Predictions of a model fitted to DFT for possibly hypothetical materials:

AuGeV₆ [No. 200] by ML-r²SCAN => maximum spin moment within an atomic sphere 1.07 μB